# Estimates from a network trained on simulations for materials that may not exist

Calculations on As₂₂S₂₂Se₄₅Si₁₁ glass with ML-HSE06 (remark: a learned potential made the glass) yield a predicted Eg excluding tail states of 2.6 eV.
With ML-r²SCAN, we obtain for Si₀.₅₂Y₀.₂₇Al₀.₂₁O₁.₇₆ glass (remark: a learned potential made the glass) a predicted Eg including tail states of 4.7 eV.
Calculations on Ge₃₈S₅₃Si₉ glass with ML-HSE06 (remark: a learned potential made the glass) yield a predicted Eg excluding tail states of 2.3 eV.
Calculations on Al₀.₃₉Si₀.₃₈La₀.₂₃O₁.₆₉ glass with ML-r²SCAN (remark: a learned potential made the glass) yield a predicted Eg including tail states of 4.3 eV.
With ML-HSE06, we obtain for Al₂₄Sb₂₀Se₁₇Te₃₉ glass (remark: a learned potential made the glass) a predicted Eg excluding tail states of 1.9 eV.
With ML-r2SCAN+D3, we obtain for As₅S₆₃Se₃₂ glass (remark: a learned potential made the glass) a predicted Eg excluding tail states of 2.1 eV.
With ML-r²SCAN, we obtain for Si₀.₆₃Y₀.₃₇OxNy glass (N/(N+O) = 0.2) (remark: a learned potential made the glass) a predicted Eg including tail states of 3.8 eV.
Calculations on As₂₀Ge₂₆S₁₆Se₃₀Si₈ glass with ML-r2SCAN+D3 (remark: a learned potential made the glass) yield a predicted Eg excluding tail states of 1.6 eV.
With ML-r²SCAN, we obtain for amorphous Ta52Si34Cr14 oxide (remark: a learned potential made the glass) a predicted Eg including tail states of 3.4 eV.
Calculations on Ge₂₈S₅₁Se₂₁ glass with ML-r2SCAN+D3 (remark: a learned potential made the glass) yield a predicted Eg excluding tail states of 2.2 eV.
Calculations on amorphous Sb5Ge12Si76Se7 with ML-HSE06 (remark: a learned potential made the glass) yield a predicted Eg excluding tail states of 1.9 eV.
With ML-HSE06, we obtain for Al₀.₅₆Ta₀.₂₇Si₀.₁₇O₁.₈₅₅ glass (remark: a learned potential made the glass) a predicted Eg including tail states of 5.0 eV.
Calculations on Si₀.₆Ta₀.₄OxNy glass (N/(N+O) = 0.07) with ML-r²SCAN (remark: a learned potential made the glass) yield a predicted Eg including tail states of 3.2 eV.
With ML-HSE06, we obtain for amorphous Ga26As10Si36Se28 (remark: a learned potential made the glass) a predicted Eg excluding tail states of 2.1 eV.
With ML-r²SCAN, we obtain for amorphous Al56Sc27Ta17 oxide (remark: a learned potential made the glass) a predicted Eg including tail states of 4.0 eV.
Calculations on amorphous Te85Ta15 oxide with ML-HSE06 (remark: a learned potential made the glass) yield a predicted Eg including tail states of 3.4 eV.
With ML-r²SCAN, we obtain for Si₀.₅₅Al₀.₄₂Ti₀.₀₃O₁.₇₉ glass (remark: a learned potential made the glass) a predicted Eg including tail states of 3.5 eV.
Calculations on Ti₀.₅₃Mg₀.₄Si₀.₀₇O₁.₆ glass with ML-HSE06 (remark: a learned potential made the glass) yield a predicted Eg including tail states of 4.2 eV.
With ML-r2SCAN+D3, we obtain for Ge₂₄Sb₇Te₆₉ glass (remark: a learned potential made the glass) a predicted Eg excluding tail states of 0.9 eV.
Calculations on amorphous Ge69Y31 oxynitride with 23% N with ML-HSE06 (remark: a learned potential made the glass) yield a predicted Eg including tail states of 3.9 eV.
Calculations on Ti₀.₅₇Si₀.₄₃OxNy glass (N/(N+O) = 0.21) with ML-HSE06 (remark: a learned potential made the glass) yield a predicted Eg including tail states of 3.1 eV.
With ML-r²SCAN, we obtain for Si₀.₄₃Al₀.₄La₀.₁Sr₀.₀₇O₁.₆₈ glass (remark: a learned potential made the glass) a predicted Eg including tail states of 4.3 eV.
Calculations on amorphous Al82Si11Mg7 oxide with ML-HSE06 (remark: a learned potential made the glass) yield a predicted Eg including tail states of 5.2 eV.
Calculations on As₄₃Ge₆Mg₁₀Se₆Te₃₅ glass with ML-HSE06 (remark: a learned potential made the glass) yield a predicted Eg excluding tail states of 1.6 eV.
With ML-r²SCAN, we obtain for La₀.₅Si₀.₅O₁.₇₅ glass (remark: a learned potential made the glass) a predicted Eg including tail states of 4.5 eV.
Calculations on Ge₁₅Se₈Si₁₂Te₆₅ glass with ML-HSE06 (remark: a learned potential made the glass) yield a predicted Eg excluding tail states of 1.4 eV.
With ML-r2SCAN+D3, we obtain for As₄₉Ge₁₇Se₂₂Te₁₂ glass (remark: a learned potential made the glass) a predicted Eg excluding tail states of 1.3 eV.
Calculations on amorphous Y68Ti20Si12 oxide with ML-HSE06 (remark: a learned potential made the glass) yield a predicted Eg including tail states of 4.7 eV.
With ML-r2SCAN+D3, we obtain for amorphous Ga8Ge16Se76 (remark: a learned potential made the glass) a predicted Eg excluding tail states of 1.6 eV.
With ML-HSE06, we obtain for S₁₁Si₂₀Te₆₉ glass (remark: a learned potential made the glass) a predicted Eg excluding tail states of 1.6 eV.
With ML-HSE06, we obtain for amorphous Sb94Sc6 oxide (remark: a learned potential made the glass) a predicted Eg including tail states of 3.5 eV.
Calculations on glassy 86.3SiO2-9.3Y2O3-4.4SrO (mol%) with ML-HSE06 (remark: a learned potential made the glass) yield a predicted Eg including tail states of 5.9 eV.